Predictions of a model fitted to DFT for known or invented materials (not first-principles results).

With ML-r2SCAN, we obtain for Hf2TiGaSi (No. 63) a ρλ product along the least favorable axis of 31.0 ×10⁻¹⁶ Ω m². Calculations on Au3NiRu (No. 59) with ML-r2SCAN yield a ρλ product along the least favorable axis of 20.7 ×10⁻¹⁶ Ω m². Calculations on Er3NiAl3Ge2 (No. 189) with ML-r2SCAN yield a ρλ product along the least favorable axis of 25.3 ×10⁻¹⁶ Ω m². Calculations on Sr5InAg11Pd6Au (No. 148) with ML-r2SCAN yield a ρλ product along the least favorable axis of 26.6 ×10⁻¹⁶ Ω m². Calculations on Ag6Hg (R-3) with ML-r2SCAN yield a ρλ product along the least favorable axis of 11.0 ×10⁻¹⁶ Ω m². Calculations on Co2ZnPt4 (R-3m) with ML-r2SCAN yield a ρλ product along the least favorable axis of 27.2 ×10⁻¹⁶ Ω m². With ML-r2SCAN, we obtain for ZrAu2 (No. 191) a ρλ product along the least favorable axis of 15.7 ×10⁻¹⁶ Ω m². With ML-r2SCAN, we obtain for Y4In2GaCo3Sn7 (No. 1) a ρλ product along the least favorable axis of 53 ×10⁻¹⁶ Ω m².